crystal  space group  case  method  remark  result
La5Y11O24 (lanthanum yttrium oxide)  P1, no. 1  -  ML-DFT (r2SCAN)  -  compression modulus 138 GPa
GaZrNi10 intermetallic  Pmmm, no. 47  -  ML-DFT (r2SCAN)  -  ω_p 3.89 eV
La2MnAu4Bi3 intermetallic  P-4m2, no. 115  -  ML-DFT (r2SCAN)  -  ω_p 2.60 eV
Ba0.5Sr0.5Hf0.25Sn0.75O3/SrZrO3 on KNbO3(001)  -  -  an ML model of a dielectric-dependent hybrid + spin-orbit coupling  this method failed a lab check  barrier height for electrons going from Ba0.5Sr0.5Hf0.25Sn0.75O3 to SrZrO3 0.86 eV
CuGaO (copper gallium oxide)  I4/mmm, no. 139  -  ML-DFT (r2SCAN)  -  compression modulus 110 GPa
Ba2LaInSe5  Cmc21  -  ML-r2SCAN+rVV10  -  average electron effective mass 0.28 m₀
La2ZrP2N6  R-3m  -  ML-DFT (r2SCAN)  -  hole mass 0.71 m₀
P-3m1 BaMg2P2(0001) on P42/mnm SnO2(100)  -  -  ML-r2SCAN+rVV10  this method failed a lab check  work of separation per unit area 1.08 J/m2
single-layer PtSe2 in contact with In(101)  -  -  ML-r2SCAN+rVV10 with HSE06 band edges  this method failed a lab check  Schottky barrier to the conduction band 0.62 eV
V11Si3Ru19Pt  I4_1/amd, no. 141  -  ML-DFT (r2SCAN)  -  G-modulus 132 GPa
Rb8UPt3Br6Cl18  C2/m  -  ML-hybrid DFT (HSE06)  -  estimated band gap 2.42 eV
Mo3Al4Si2 (molybdenum aluminum silicide)  C2, no. 5  -  ML-DFT (r2SCAN)  -  heat of formation -0.34 eV atom⁻¹
InxAl1−xP (x = 0.8125)/Hg0.375Zn0.625Se0.625Te0.375 heterojunction, pseudomorphic on InP(001)  -  -  ML-HSE06 + spin-orbit coupling  this method failed a lab check  barrier height for electrons going from In0.8125Al0.1875P to Hg0.375Zn0.625Se0.625Te0.375 -0.48 eV
silicon titanium lanthanum boron oxide glass (Ti/(Si+Ti+La+B) = 0.26, La/(Si+Ti+La+B) = 0.16, B/(Si+Ti+La+B) = 0.05)  -  -  ML-r2SCAN with HSE06's shift  a learned potential made the glass; this method failed a lab check  estimated E_g (Tauc) 4.59 eV
CsBS2  Immm, no. 71  -  ML-r2SCAN+D4  -  average lattice thermal conductivity κ_L at 300 K without isotope scattering (Boltzmann transport equation, r2SCAN) 0.98 W m⁻¹ K⁻¹
W with Sc in solid solution (500 K)  -  -  ML-DFT (r2SCAN)  -  grain boundary segregation free energy -0.77 eV
NbCo2 intermetallic  I4_1/amd, no. 141  neutral niobium vacancy, Nb-rich conditions  ML-DFT (r2SCAN)  -  ΔE_f 2.76 eV
La4As2Se3  P-3m1  neutral Se vacancy, Se-rich  ML-DFT (r2SCAN)  -  ΔE_f 3.99 eV
Sn(100)/Sr-terminated orthorhombic perovskite-structured SrSnO3(010) interface  -  -  ML-r2SCAN+rVV10  this method failed a lab check  interface separation energy 0.62 J/m2
PdNiO2 (palladium nickel oxide)  P6_3/mmc, no. 194  (0001) facet  ML-DFT (r2SCAN)  -  electron work function 4.94 eV
R-3m CaCN2(01-12) on C2/c BiO2(100)  -  -  ML-r2SCAN+rVV10 with HSE06 band edges  -  barrier height for holes going from CaCN2 to BiO2 1.22 eV
C6H10N2S2  C2/c, no. 15  (11-1) facet  ML-DFT (r2SCAN)  -  E_vac − E_VBM 5.30 eV
YCuLu4S8 (yttrium copper lutetium sulfide)  R3m, no. 160  -  ML-DFT (r2SCAN)  -  static dielectric constant κ 12.9
U2P2O11  P2_1/c, no. 14  -  ML-hybrid DFT (HSE06)  -  high-frequency dielectric constant 3.00